These calculated values have been blurred a little, so none is exact

Calculations on the Sc(Si)-Cl(C) associate in 4H-CSi (P6₃mc) with approximate HSE06 yield a binding energy (positive if they attract) (Cl_C(+1) + Sc_Si(-1) → Cl_C–Sc_Si(0)) of 1.48 eV.